Compound  Space group  Case  Method  Electron affinity [eV]
Cu2PbSiS4  Pmn21  (010) surface, from the bulk band edges  ML-HSE06  3.36
SrMgSn2As4  I-42d  (101) surface, from the bulk band edges  ML-HSE06  3.25